Learned estimates of DFT results (not simulated directly).

With ML-r²SCAN, we obtain for Mg5Au2Ge (space group Pbam) a Young's modulus of 70 GPa.